Machine-learning estimates, not calculations

compound & method & remark & interface separation energy [J m⁻²] \\
\hline
cubic C (110) covered by CdCN2 (11-20) & ML-r2SCAN+rVV10 & - & 1.33 \\
BP (110) covered by KO (010) & ML-r2SCAN+rVV10 & - & 0.5 \\
HfB2 (10-11) covered by YAg (111) & ML-r2SCAN+rVV10 & - & 2.78 \\
TaON (111) covered by Ir2Si (100) & ML-r2SCAN+rVV10 & this method failed a lab check: work of separation & 2.01 \\
NbAs2 (001) covered by ZrTe3 (10-1) & ML-r2SCAN+rVV10 & - & 1.74 \\
P4132 Mo3Al2C(110) on P4/mmm TiAl(101) & ML-r2SCAN+rVV10 & - & 3.7 \\
P63/m Ti3Se4(10-10) on Pm-3m FeNi3(100) & ML-r2SCAN+rVV10 & - & 2.12 \\
B13C2 (0001) covered by ScB2 (0001) & ML-r2SCAN+rVV10 & - & 4.61 \\
BP (110) covered by PrOI (001) & ML-r2SCAN+rVV10 & - & 0.21 \\
t-ZrO2 (101) covered by Pa (110) & ML-r2SCAN+rVV10 & this method failed a lab check: work of separation & 2.33 \\
Nb5Te4 (110) covered by Ru (10-10) & ML-r2SCAN+rVV10 & - & 2.65 \\
Cmcm Hf3AlN(010) on Pnma Ca2Ge(100) & ML-r2SCAN+rVV10 & this method failed a lab check: work of separation & 1.85 \\